# Output of a DFT surrogate (not simulated directly)

monoclinic ErCs₃O₃ (C2/m), neutral Er vacancy, Er-rich by ML-r2SCAN => formation energy 11.0 eV
CsAtF2 (R-3m), Cs vacancy by ML-DD-RSH-CAM (remark: further charges may be stable) => charge-state transition level (+1/0) referenced to the VBM 1.3 eV
amorphous Si₂₀.₆Ta₉.₄La₄.₉O₅₀.₇N₁₄.₃ by ML-r2SCAN (remark: a learned potential made the glass) => ΔEf -2.6 eV/atom
Lu3Ga on amorphous HfSiO4 by ML-r2SCAN (remark: a learned potential made the glass; this method failed a lab check) => effective work function of the metal on the dielectric 3.7 eV
amorphous tantalum tellurium scandium oxide (Ta₀.₇₃Te₀.₂₁Sc₀.₀₆O₂.₃₃₅) by ML-r2SCAN+rVV10 (remark: a learned potential made the glass) => gravimetric density 6.9 g/cc
rhombohedral Ni₂CdYbSb₂ (R-3m) by ML-HSE06 => predicted electronic band gap 0.0 eV
MgCrF6 (P312) by ML-r2SCAN+U+rVV10 => E_form -3.1 eV/atom
tetragonal Al₅Ti₂Si (P-4m2) by ML-r2SCAN => predicted electronic band gap 0.0 eV